Estimates from a network trained on simulations for possibly hypothetical materials (not calculations).

Within ML-r²SCAN+rVV10 with HSE06 band edges, the tetragonal tellurium dioxide (101)/orthorhombic strontium pyrotantalate (010) heterojunction is found to have a valence band offset (TeO2 relative to Sr2Ta2O7) of 0.54 eV.
Ge33As20S47 glass was studied in ML-r²SCAN+D3 (remark: a learned potential made the glass), where its formation energy equals -0.14 eV/atom.
Within ML-r²SCAN, Al0.51La0.38P0.11O0.644N0.644 glass (remark: a learned potential made the glass) is found to have a static relative permittivity ε_r of 17.2.
hexagonal Y6NiBi2 in P-6m2, no. 187 was studied in ML-r²SCAN+rVV10, where its estimated band gap equals 0.00 eV.
Within ML-r²SCAN+rVV10, triclinic C11H16N2O6Ca in P1, no. 1 is found to have an electron effective mass m* of 7.2 m_0.
Within ML-r²SCAN, Fe60Si17Zr10Ti13 glass (remark: a learned potential made the glass) is found to have a dens. of 6.54 g/cm3.
monoclinic Rb6Cd3Ga2GeSb10 in C2, no. 5 was studied in ML-r²SCAN, where its bulk modulus equals 20.2 GPa.
AlGaAs2(001) with a TiNi2Ga overlayer was studied in ML-r²SCAN, where its interfacial energy γ equals 0.84 J m-2.